Estimates for ideal, clean interfaces

Formula & Method & Remark & Work of separation [J m⁻²] \\
\hline
orthorhombic Pd$_{3}$S(110)/cubic LuIr$_{2}$(111) junction & ML-estimated r²SCAN+rVV10 & - & 3.8 \\
hexagonal Pt$_{2}$B(0001)/orthorhombic CrB(111) junction & ML-estimated r²SCAN+rVV10 & - & 3.5 \\
P21/m HfSe3(001) on P4/nmm LaCuOS(001) & ML-estimated r²SCAN+rVV10 & - & 0.7 \\
rhombohedral NiS(11$\bar{2}$0)/orthorhombic TiGe$_{2}$(111) junction & ML-estimated r²SCAN+rVV10 & - & 1.5 \\
rhombohedral Y$_{2}$C(0001)/orthorhombic Y$_{4}$C$_{5}$(100) junction & ML-estimated r²SCAN+rVV10 & - & 1.4 \\
cubic NdPt$_{2}$(110)/cubic NiAl(110) junction & ML-estimated r²SCAN+rVV10 & - & 3 \\
tetragonal Mg$_{2}$NF(001)/tetragonal BaO$_{2}$(001) junction & ML-estimated r²SCAN+rVV10 & - & 0.6 \\
P63/mmc NiSb(10-11) on P-6m2 WC(10-10) & ML-estimated r²SCAN+rVV10 & - & 3.2 \\
tetragonal K2PtCl4(111) grown on orthorhombic BaBr2(101) & ML-estimated r²SCAN+rVV10 & - & 0.3 \\
cubic LaPd$_{3}$(100)/cubic GaSb(100) junction & ML-estimated r²SCAN+rVV10 & this method failed a lab check: work of separation & 2.9 \\
orthorhombic TaB(010)/orthorhombic OsSb$_{2}$(101) junction & ML-estimated r²SCAN+rVV10 & this method failed a lab check: work of separation & 3.8 \\
Pnnm FeAs2(101) on P4/nmm BaZrN2(001) & ML-estimated r²SCAN+rVV10 & - & 1 \\